Surrogate-model predictions for materials that may not exist (not first-principles results).

[ML-r²SCAN+rVV10] AgTaF6(001) covered by Ta2Se3(10-1) (remark: this method failed a lab check): work of separation W_sep = 0.5 J/m²
[ML-r²SCAN+rVV10] In2O3(110) covered by AuSn(10-11) (remark: this method failed a lab check): work of separation W_sep = 1.4 J/m²
[ML-r²SCAN+rVV10] cubic HfO2(111) covered by BaHI(001) (remark: this method failed a lab check): work of separation W_sep = 0.3 J/m²
[ML-r²SCAN+rVV10] BaO(100) covered by NbGe2(0001) (remark: this method failed a lab check): work of separation W_sep = 1.1 J/m²
[ML-r²SCAN+rVV10] TiCoSb(110) covered by MoSe2(0001) (remark: this method failed a lab check): work of separation W_sep = 0.8 J/m²
[ML-r²SCAN+rVV10] Fm-3m Co(100) on R-3c AlF3(11-20), fit 2 (remark: this method failed a lab check): work of separation W_sep = 0.5 J/m²
[ML-r²SCAN+rVV10] P-6m2 WC(10-10) on Pnma Mg2SiO4(100) (remark: this method failed a lab check): work of separation W_sep = 0.7 J/m²
[ML-r²SCAN+rVV10] I4/mmm Tb2O2Te(103) on F-43m CdS(110) (remark: this method failed a lab check): work of separation W_sep = 0.8 J/m²